* MgPt2Ga (I4/mmm): ML-DFT-r2SCAN lowest plasmon 17.2 eV
* Ba₃Sr₂La₂₅In₁₅ (Pmm2): ML-DFT-r2SCAN colour CIELAB (L*) 81.1